orthorhombic Y4GeSe3 (Cmmm) | ML-r²SCAN | ρ0λ along the best axis: 18.9 ×10⁻¹⁶ Ω m²
orthorhombic AuNi5Cu6 (Immm) | ML-r²SCAN | ρ0λ along the best axis: 8.5 ×10⁻¹⁶ Ω m²
rhombohedral Sc3ZrAu4 (R-3m) | ML-r²SCAN | ρ0λ along the best axis: 11.8 ×10⁻¹⁶ Ω m²
monoclinic Sr5Sc2Zn5 (C2/m) | ML-r²SCAN | ρ0λ along the best axis: 23.3 ×10⁻¹⁶ Ω m²
AuSb2Ge (Pmm2) | ML-r²SCAN | ρ0λ along the best axis: 10.2 ×10⁻¹⁶ Ω m²
orthorhombic Hf2ZnGa3 (Cmmm) | ML-r²SCAN | ρ0λ along the best axis: 12.2 ×10⁻¹⁶ Ω m²
tetragonal Ca4Cd3Ge3Pt2 (P-4m2) | ML-r²SCAN | ρ0λ along the best axis: 18.8 ×10⁻¹⁶ Ω m²
tetragonal LaNiPtSb2 (P4/nmm) | ML-r²SCAN | ρ0λ along the best axis: 18.5 ×10⁻¹⁶ Ω m²